Estimates, from a fitted model

For each compound: ML-estimated elastic constant C33 [GPa]; ML-estimated Debye temperature [K]; ML-estimated average atomic volume [Å³]; ML-estimated thermal conductivity [W/mK]; ML-estimated melting point T_m [K]
CrCuPt2 (P4/mmm, no. 123) is 264 308 13.80 40.3 1700
Zn0.98Mn0.02O2H2 is 58 348 10.56 6.6 840
CaZnH2IF5 is 43.3 237 15.59 1.08 700
RbFeBr3 is 36.9 144 29.7 0.81 790
H8NCl5 is 22.6 228 14.07 0.91 300
MgP2 is 86 412 22.4 7.2 1300
Zr2As is 233 317 19.62 10.9 2300
I41/amd ErAsO4 is 347 439 12.84 9.3 2000
ZnH2 is 49.0 326 11.14 5.01 420
Cr3FeSb6P is 158 305 19.94 2.11 1200
YRhSi5 is 236 468 16.77 12.7 1500
Al0.9Sc0.1Sb is 93 280 28.8 8.6 1200
Sr2Ca5P3H5 is 75 405 19.81 2.51 1400
In6Re2Bi3P6 is 117 203 23.0 2.11 1100
LiMg2 is 52 401 21.9 98 750
HoNi2Si2C is 260 410 13.35 19.5 1700